{"formula": "InBa₂O₃Cl", "sg": "P4/nmm", "xc": "ML-r2SCAN meta-GGA", "highest longitudinal phonon frequency at gamma [cm-1]": 624}
{"formula": "PbSmSbO₆", "sg": "P312", "xc": "ML-r2SCAN meta-GGA", "highest longitudinal phonon frequency at gamma [cm-1]": 663}
{"formula": "SnSr₂O₄", "sg": "Imma", "xc": "ML-r2SCAN meta-GGA", "highest longitudinal phonon frequency at gamma [cm-1]": 638}
{"formula": "CsTeF₅", "sg": "Pnma", "xc": "ML-r2SCAN meta-GGA", "highest longitudinal phonon frequency at gamma [cm-1]": 616}
{"formula": "LiNa₃ICl₃", "sg": "P3m1", "xc": "ML-r²SCAN+rVV10", "highest longitudinal phonon frequency at gamma [cm-1]": 368}
{"formula": "Rb4HfZrTe3S3", "sg": "P1", "xc": "ML-r²SCAN+rVV10", "highest longitudinal phonon frequency at gamma [cm-1]": 380}
{"formula": "NaSc5S8", "sg": "C2/m", "xc": "ML-r2SCAN meta-GGA", "highest longitudinal phonon frequency at gamma [cm-1]": 412}
{"formula": "CsBr", "sg": "Pm3̄m", "xc": "ML-r²SCAN+rVV10", "highest longitudinal phonon frequency at gamma [cm-1]": 131}
{"formula": "C₁₃H₁₇N₇O", "sg": "P1̄", "xc": "ML-r²SCAN+rVV10", "highest longitudinal phonon frequency at gamma [cm-1]": 3442}
{"formula": "FeCr₇Na₈F₄₅", "sg": "R3̄", "xc": "ML-r²SCAN+U", "highest longitudinal phonon frequency at gamma [cm-1]": 744}
{"formula": "Rb₂FrI₃", "sg": "P3̄m1", "xc": "ML-r²SCAN+rVV10", "highest longitudinal phonon frequency at gamma [cm-1]": 127}
{"formula": "IrIn₂Zn₅PaS₁₂", "sg": "Pbcm", "xc": "ML-r2SCAN meta-GGA", "highest longitudinal phonon frequency at gamma [cm-1]": 390}
{"formula": "HfInAuO₅", "sg": "C2/m", "xc": "ML-r2SCAN meta-GGA", "highest longitudinal phonon frequency at gamma [cm-1]": 788}
{"formula": "ScZn₂LiS₄", "sg": "P3m1", "xc": "ML-r²SCAN+rVV10", "highest longitudinal phonon frequency at gamma [cm-1]": 446}
{"formula": "CrAgGeS₄", "sg": "P2/m", "xc": "ML-r2SCAN meta-GGA", "highest longitudinal phonon frequency at gamma [cm-1]": 377}
{"formula": "Sc₂Y₂La₃N₇", "sg": "Pm3̄m", "xc": "ML-r2SCAN meta-GGA", "highest longitudinal phonon frequency at gamma [cm-1]": 610}
{"formula": "Pb₇SnMn₄O₁₆", "sg": "Pm", "xc": "ML-r²SCAN+U", "highest longitudinal phonon frequency at gamma [cm-1]": 705}
{"formula": "K3Sm3Te4S2", "sg": "R-3m", "xc": "ML-r²SCAN+rVV10", "highest longitudinal phonon frequency at gamma [cm-1]": 268}
{"formula": "RaAu2(SO4)4", "sg": "C2/m", "xc": "ML-r2SCAN meta-GGA", "highest longitudinal phonon frequency at gamma [cm-1]": 1320}
{"formula": "TbNaSe₂", "sg": "R3̄m", "xc": "ML-r2SCAN meta-GGA", "highest longitudinal phonon frequency at gamma [cm-1]": 221}
{"formula": "Cr₆Nd₂Sb₃P₆O₃₆", "sg": "P2₁", "xc": "ML-r²SCAN+U", "highest longitudinal phonon frequency at gamma [cm-1]": 1183}
{"formula": "Bi₂Al₄Mg₂Ba₂Te₁₃", "sg": "R3m", "xc": "ML-r²SCAN+rVV10", "highest longitudinal phonon frequency at gamma [cm-1]": 363}
{"formula": "PtCuF₆", "sg": "P1̄", "xc": "ML-r2SCAN meta-GGA", "highest longitudinal phonon frequency at gamma [cm-1]": 646}
{"formula": "Ca2MnTeS6", "sg": "P21/c", "xc": "ML-r²SCAN+U", "highest longitudinal phonon frequency at gamma [cm-1]": 353}
{"formula": "Hf₃S₃N₂", "sg": "Cm", "xc": "ML-r2SCAN meta-GGA", "highest longitudinal phonon frequency at gamma [cm-1]": 715}
{"formula": "CuNd₂KTe₄", "sg": "Cmcm", "xc": "ML-r2SCAN meta-GGA", "highest longitudinal phonon frequency at gamma [cm-1]": 178}
{"formula": "RhIn₇V₄Ca₄F₂₄", "sg": "Pmc2₁", "xc": "ML-r²SCAN+U", "highest longitudinal phonon frequency at gamma [cm-1]": 521}
{"formula": "Ca2CdZnS4", "sg": "Pc", "xc": "ML-r2SCAN meta-GGA", "highest longitudinal phonon frequency at gamma [cm-1]": 356}
{"formula": "YCa₂KTe₄", "sg": "Cmmm", "xc": "ML-r²SCAN+rVV10", "highest longitudinal phonon frequency at gamma [cm-1]": 223}
{"formula": "AuMgLaP₂", "sg": "P3m1", "xc": "ML-r2SCAN meta-GGA", "highest longitudinal phonon frequency at gamma [cm-1]": 351}
{"formula": "CuAlNaTeO₆", "sg": "I4/mmm", "xc": "ML-r2SCAN meta-GGA", "highest longitudinal phonon frequency at gamma [cm-1]": 820}
{"formula": "SnFe₂Se₂S₂", "sg": "P2", "xc": "ML-r2SCAN meta-GGA", "highest longitudinal phonon frequency at gamma [cm-1]": 351}